Output of a DFT surrogate.

Sr<sub>4</sub>Al<sub>2</sub>GeN<sub>6</sub>(001) in P2<sub>1</sub>/c; ML-r2SCAN meta-GGA; ionization potential: 2.69 eV
Ba7Ca7TiSn8Pd in Cc; ML-r2SCAN meta-GGA; conduction-band effective mass: 1.21 m_e
a-As<sub>49</sub>Ga<sub>10</sub>S<sub>27</sub>Si<sub>14</sub>; ML-r²SCAN+D3 (remark: a learned potential made the glass); estimated E<sub>gap</sub> (excl. tail states): 1.63 eV
TiSn2Al3 in C2/m; ML-r2SCAN meta-GGA; Drude plasma energy ħΩ_p: 3.70 eV
Pr3Si2O7Cl3 in P21; ML-r2SCAN meta-GGA; conduction-band effective mass: 2.66 m_e
a-Zr<sub>0.41</sub>Ta<sub>0.31</sub>Ti<sub>0.28</sub>O<sub>2.155</sub>; ML-r²SCAN+rVV10 (remark: a learned potential made the glass); E: 117 GPa
a-SiBMgYO<sub>x</sub>N<sub>y</sub> (Si:B:Mg:Y = 70:14:9:7, O:N = 80:20); ML-r²SCAN+rVV10 (remark: a learned potential made the glass); formation energy per atom: -2.54 eV/atom
Ti<sub>6</sub>Zr<sub>3</sub>Sn<sub>4</sub>N<sub>6</sub> in P6/mmm; ML-r2SCAN meta-GGA; estimated band gap: 0.00 eV
SrSnSSe in Pnma; ML-HSE06 hybrid DFT; high-frequency dielectric constant: 8.2
1L-BiOBr/nickel ditelluride interface; ML-r²SCAN+rVV10; unrelaxed interfacial cleavage energy: 0.24 J m-2
palladium tetrafluoride (010)/barium oxide (100) interface; ML-r²SCAN+rVV10 (remark: this method failed a lab check); W<sub>sep</sub>: 1.73 J m-2
Ba<sub>4</sub>Sr<sub>5</sub>Au<sub>2</sub> in P2/m; ML-r2SCAN meta-GGA; formation energy per atom: -0.27 eV/atom